compound & symmetry & system & theory & defect formation energy [eV] \\
\hline
Ra3CaNb2O9 & P-3m1 & neutral O vacancy, O-rich & ML-DFT-r2SCAN & 6.35 \\
Be5SeS4 & #82 & neutral beryllium vacancy defect (v_Be), beryllium chemical potential at its upper limit & ML-DFT-r2SCAN & 4.85 \\
Ca6Y3P2Pd4 & #164 & neutral calcium vacancy defect (v_Ca), calcium chemical potential at its upper limit & ML-DFT-r2SCAN & 1.49 \\
Zn3WO6 & #61 & neutral zinc vacancy defect (v_Zn), zinc chemical potential at its upper limit & ML-DFT-r2SCAN & 5.62 \\
Sr4As2O & #139 & neutral oxygen vacancy defect (v_O), oxygen chemical potential at its upper limit & ML-r2SCAN+rVV10 & 6.49 \\
Sc4PtPd & I422 & neutral Pd vacancy, Pd-rich & ML-DFT-PBEsol & 2.44 \\
Ni4O3(OH)2 & #164 & neutral oxygen vacancy defect (v_O), oxygen chemical potential at its upper limit & ML-r2SCAN+U & 3.65 \\
Ti5RhSb2 & I4/mcm & neutral Ti vacancy, Ti-rich & ML-DFT-r2SCAN & 1.02 \\
Ag4MnTe4 & #121 & neutral manganese vacancy defect (v_Mn), manganese chemical potential at its upper limit & ML-r2SCAN+rVV10 & 2.23 \\
AgZnGaS3 & #20 & neutral silver vacancy defect (v_Ag), silver chemical potential at its upper limit & ML-r2SCAN+rVV10 & 1.17 \\
Gd8Ti6AgIrO26 & #166 & neutral oxygen vacancy defect (v_O), oxygen chemical potential at its upper limit & ML-DFT-r2SCAN & 4.33 \\
Ag2BeGeTe4 & #35 & neutral silver vacancy defect (v_Ag), silver chemical potential at its upper limit & ML-r2SCAN+rVV10 & 0.22 \\
AgGaSe2 & #122 & neutral gallium vacancy defect (v_Ga), gallium chemical potential at its upper limit & ML-DFT-r2SCAN & 3.72 \\
RhPS & #198 & neutral sulfur vacancy defect (v_S), sulfur chemical potential at its upper limit & ML-DFT-HSE06 & 3.98 \\
Fe5Co15Cu3Pt16Au & #62 & neutral gold vacancy defect (v_Au), gold chemical potential at its upper limit & ML-DFT-r2SCAN & 0.88 \\
LaZrSbO6 & #33 & neutral oxygen vacancy defect (v_O), oxygen chemical potential at its upper limit & ML-DFT-r2SCAN & 3.92 \\